Estimates, from a fitted model

Columns: ML-estimated highest phonon frequency [meV]; ML-estimated mean atomic volume [Å³]; ML-estimated room-temperature thermal conductivity [W/(m K)]
Ca2Bi2O2Se3 64.9, 22.9, 1.15
K2PbCl6 36.3, 28.7, 0.80
K3LuBr6 25.1, 35.4, 0.88
Cs2ZnF4 52.2, 20.2, 1.05
Cs2PrInPd6 28.5, 23.1, 13.3
Ba2FeH6 202, 13.59, 2.28
Na2PdH2 158, 14.29, 2.83
NaNbMoO6 (R3c, rhombohedral) 122, 12.66, 2.13